K3P4H9Ru3Pt2 [R3], (11-20) surface by ML-r²SCAN+rVV10 => specific surface energy 0.60 J/m^2
Ba4HfAl2BiO11 [P1, triclinic], (01-1) face by ML-r²SCAN => ionization energy 4.27 eV
CaGe(BF4)Cl3 [R-3], (10-11) surface by ML-r²SCAN+rVV10 => specific surface energy 0.19 J/m^2
Fm-3m Li3Sb(110) on I4/mmm Ba2ZnN2(001) by ML-r²SCAN+rVV10 (remark: this method failed a lab check) => W_sep 0.63 J/m^2
Zr8O13 [R-3, rhombohedral] by ML-HSE06, on the structure from r²SCANh => high-frequency dielectric constant (HSE06) 8.4
BeCuGe2B2Pb2O11 [P21/c, monoclinic], Pb vacancy migration, ion charge: 2, path: the easiest by ML-HSE06 on a learned potential's paths => activation barrier for hopping 1.97 eV
amorphous Ge75Al25 oxide by ML-r²SCAN (remark: a learned potential made the glass) => predicted bandgap energy with band tails included 3.63 eV
BiSc0.5Al0.5O3/PbTiO3 interface grown on SrTiO3(001) by an ML model of a dielectric-dependent hybrid+SOC (remark: this method failed a lab check) => valence-band edge of the first layer above that of the second layer -0.38 eV
In0.9375Ga0.0625As/In0.375Al0.625As0.875Sb0.125 on In0.75Al0.25As(001) by ML-HSE06+SOC (remark: this method failed a lab check) => conduction-band edge of the second layer above that of the first layer 0.80 eV
β-Ga1.75In0.25O3/β-In0.5Al1.5O3 interface grown on β-Al0.25Ga1.75O3(010) by an ML model of a dielectric-dependent hybrid+SOC (remark: this method failed a lab check) => valence-band edge of the first layer above that of the second layer 0.20 eV
Al2VFe3Au2 [C2/m, monoclinic] by ML-r²SCAN => formation energy from the elements -0.16 eV/atom
amorphous B49Al28Ta23 oxide by ML-r²SCAN+rVV10 (remark: a learned potential made the glass) => volumetric mass density 3.95 g cm⁻³